Surrogate-model predictions

Q: What does ML-r2SCAN+rVV10 give for the ZrB₂(101̄1)/Pt₃Ge(112) interface?
A: The work of separation is 4.1 J/m².

Q: What does ML-r2SCAN+rVV10 give for F-43m ScPtSb(100) on P42/mnm MgF2(110)?
A: The work of separation is 0.8 J/m².

Q: What does ML-r2SCAN+rVV10 give for the BiOF(001)/rhombohedral LaAlO₃(011̄2) interface?
A: The work of separation is 0.9 J/m².

Q: What does ML-r2SCAN+rVV10 give for P4/nmm Ba2OTe(001) on Pca21 HfO2(100)?
A: The work of separation is 0.9 J/m².

Task: estimate the ML-r2SCAN+rVV10 result for the Co₂B(101)/GdVO₄(110) interface (remark: this method failed a lab check: work of separation).
Answer: work of separation 1.2 J/m²

Task: estimate the ML-r2SCAN+rVV10 result for the Co₂FeAl(111)/Sr₂ZnN₂(110) interface (remark: this method failed a lab check: work of separation).
Answer: work of separation 2.3 J/m²

Task: estimate the ML-r2SCAN+rVV10 result for the LaRh₂(111)/La₄Ti₃O₁₂(011̄2) interface (remark: this method failed a lab check: work of separation).
Answer: work of separation 2.3 J/m²

Task: estimate the ML-r2SCAN+rVV10 result for the IrGe₄(101̄0)/CaS(100) interface (remark: this method failed a lab check: work of separation).
Answer: work of separation 0.7 J/m²

Q: What does ML-r2SCAN+rVV10 give for the Cr(110)/ZnSnP₂(110) interface (remark: this method failed a lab check: work of separation)?
A: The work of separation is 2.8 J/m².

Task: estimate the ML-r2SCAN+rVV10 result for P4/mmm NbIr(110) on Pm-3m CsAu(110) (remark: this method failed a lab check: work of separation).
Answer: work of separation 1.5 J/m²

Task: estimate the ML-r2SCAN+rVV10 result for the PdHg(101)/Ca(111) interface.
Answer: work of separation 2.1 J/m²

Q: What does ML-r2SCAN+rVV10 give for the CuSbS₂(001)/cubic SrZrO₃(100) interface?
A: The work of separation is 0.7 J/m².

Q: What does ML-r2SCAN+rVV10 give for the Mn₂Au(001)/Nb₄O₅(100) interface?
A: The work of separation is 3.2 J/m².

Q: What does ML-r2SCAN+rVV10 give for the Bi(011̄2)/LaZn₅(101̄0) interface?
A: The work of separation is 1.7 J/m².

Q: What does ML-r2SCAN+rVV10 give for the MnGa(001)/cubic GaN(100) interface (remark: this method failed a lab check: work of separation)?
A: The work of separation is 4.2 J/m².

Q: What does ML-r2SCAN+rVV10 give for the Ce(001)/LaPO₄(001) (monazite type) interface (remark: this method failed a lab check: a work of adhesion's change between two substrates)?
A: The work of separation is 1.2 J/m².